Values estimated by a neural network (not first-principles results):

CoIrRh$_2$ (No. 119) | ML-r²SCAN | DOS spin polarization at E$_F$ -9 %
FeLa$_4$Mn$_3$Ni$_3$Pr$_3$ (No. 123) | ML-r²SCAN | second-order elastic constant C$_{12}$ 32 GPa
FeNbNiPt (No. 47) | ML-r²SCAN | optical reflectivity R at 450 nm 61.7 %
Ni6Ir2C (P4/mmm) | ML-r²SCAN | ρ 12.4 g/cm³
strontium disulfide (No. 51) | ML-r²SCAN | largest frequency gap in the phonon band structure 219 1/cm
MnAl14Ge (C2/m) | ML-r²SCAN | imaginary dielectric function ε$_2$ (interband only) at 2 eV 35.6
Ba$_2$GdO$_6$Pa (No. 225), (111) face, from the bulk band edges | ML-HSE06 | electron affinity (EA) -0.63 eV
Ti2FePtSb2 (I-42d), Se on Sb's site | ML-r²SCAN with HSE06 band edges (remark: further charges may be stable) | donor ionization energy (0/+1) 0.11 eV
Cl3Zn11 (Immm) | ML-r²SCAN+rVV10 | DOS at the Fermi level 0.188 per eV per atom
Nb6IrZn (P4/mmm) | ML-r²SCAN | ρ 10.0 g/cm³
CrMn$_{14}$Sb (No. 62) | ML-r²SCAN | magnetization M 0.013 μB/atom
GaO$_6$SW (No. 7) | ML-r²SCAN+U | lattice vibrational free energy at 50 K 79.8 meV/atom